A fitted model's guesses for possibly hypothetical materials

[an ML model of the study of a defect (r²SCAN+rVV10, against HSE06's band edges, with one trapped carrier's self-interaction removed)] SiTeS [P21/c], Hf on Si's site (remark: further charges may be stable): defect formation energy for a midgap Fermi level, minimized over the allowed atomic chemical potentials = 1.54 eV
[ML-r2SCAN meta-GGA] Y₂NiPt [Pmn2₁]: estimated band gap E_g = 0.00 eV